Rough figures, taken from calculations and perturbed at random

According to approximate HSE06, Cu_int(+1) in monoclinic HfO2 has a kinetic barrier to long-range diffusion (within the (1 0 0) plane) of 1.87 eV.